# Values estimated by a neural network for materials that may not exist (not simulated directly)

NaVF₄·2H₂O(100) slab (space group C2/c), from the bulk band edges by ML-DFT-HSE06 → valence band maximum below the vacuum level 6.03 eV
tetragonal PrOCl (001)/cubic NbFeSb (110) junction by ML-r2SCAN+rVV10 (remark: this method failed a lab check) → interfacial work of separation 0.72 J/m²
AlB₃C₃ (space group Pnma), boron–carbon anti-site defect pair, charge: 0 by ML-DFT-r2SCAN → site-exchange energy for two neighboring atoms 1.10 eV
cubic Cu (100)/orthorhombic NiSi (111) junction by ML-r2SCAN+rVV10 (remark: this method failed a lab check) → interfacial work of separation 3.32 J/m²
monolayer PbI₂/Nb₂CS₂ interface by ML-r2SCAN+rVV10 with HSE06 band edges (remark: this method failed a lab check) → electron barrier height 1.57 eV
hexagonal Ti₅Si₃ (101̄0) deposited on cubic ScPtSb (110) by ML-r2SCAN+rVV10 with HSE06 band edges (remark: this method failed a lab check) → electron barrier height 0.87 eV
HfO₄Ti (space group Cmmm) by ML-DFT-r2SCAN → Tr(κ_L)/3 of the isotopically pure material at room temperature (BTE, r2SCAN functional) 9.2 W/m·K
Ir (space group Fm-3m), dilute Hf solute by ML-DFT-r2SCAN → heat of solution ΔH_sol from the pure element -2.50 eV
CuNb2Mo3 (space group P4/mmm) by ML-DFT-r2SCAN → rigidity modulus 70 GPa
Ni₃Si/Ga₂AsP (001) Schottky contact by ML-DFT-r2SCAN → interface energy per unit area 1.18 J/m²
melt-quenched amorphous Co-P-Si (12 at.% P and 3 at.% Si, balance Co) by ML-DFT-r2SCAN (remark: a learned potential made the glass; the modulus is about 15% above a fully relaxed glass's) → E 160 GPa
MgScAl4Zn (space group P-62m) by ML-r2SCAN, quasi-harmonic to first order → r²SCAN orientation-averaged coefficient of linear thermal expansion at room temperature 15.7 ppm/°C
AlN₂Sc (space group Pmc2₁), O atom occupying a N lattice site (ON), in the growth that favours it most by ML-r2SCAN with HSE06 band edges (remark: further charges may be stable) → defect formation energy at mid-gap -0.46 eV
Rb5KBi2 (space group P-6m2) by ML-r2SCAN+rVV10 → predicted band gap 0.04 eV
P₄S₁₂Se₅Sr₄Zn₅ (space group I4/mmm) by ML-r2SCAN+rVV10 → rigidity modulus 18.7 GPa
tetragonal SrTiN₂ (001)/monoclinic InGa₃N₄ (010) [wurtzite (11-20)] junction by ML-r2SCAN+rVV10 (remark: this method failed a lab check) → interfacial work of separation 2.02 J/m²